Estimates, from a fitted model

Columns: ML-estimated volume per atom [Å³]; ML-estimated formation enthalpy per atom [eV/atom]
P212121 Rb2SnS2: 33 -1.07
YbFeSn3: 22 -0.36
CoDy2O5Sr: 13.2 -3.13
Rb$_{2}$BaNdSn$_{2}$O$_{9}$: 16.1 -2.38
CaMgNiF6: 12.3 -3.42
LaSn$_{2}$Rh: 24 -0.82
Cu$_{10}$Sn$_{4}$I$_{3}$: 19.7 -0.12
EuGeB2: 15.4 -0.53
K$_{1.8}$Rb$_{0.2}$V$_{2}$FeO$_{7}$: 16.3 -2.29
GaH$_{7}$C$_{3}$Te$_{2}$: 14.7 -0.02
Na$_{2}$CaH$_{4}$: 13.9 -0.41
Mn$_{3}$Sb$_{2}$: 19.6 -0.16
NdRh3Si (#99): 16.3 -0.86
HfZrCo4: 13.8 -0.38
Ba0.4Cs0.6Fe2Te3: 31 -0.59
NaMn$_{3}$Nb$_{3}$O$_{11}$: 11.9 -2.59